Surrogate-model predictions

estimated r2SCAN meta-GGA run on β-trisilicon tetranitride, Cd diffusing interstitially, doubly positive finished: migration barrier = 0.04 eV